These calculated values have been blurred a little, so none is exact

[approximate HSE06] β-Si3N4, 1NN complex of the Ge_Si substitutional defect with Ti substituting for Si: charge-neutral pair binding energy = 0.2 eV
[approximate HSE06] diamond cubic Si (space group Fd-3m), arsenic on the silicon site next to a fluorine interstitial: binding energy, neutral complex from neutral partners = 1.09 eV
[approximate HSE06] monoclinic HfO2, nearest-neighbor pair of a vacant Hf site and F on the O site (remark: the host may rearrange around F_O–v_Hf(+1); the host may rearrange around v_Hf(0)): defect-pair binding energy for F_O(+1) + v_Hf(0) → F_O–v_Hf(+1) = 0.3 eV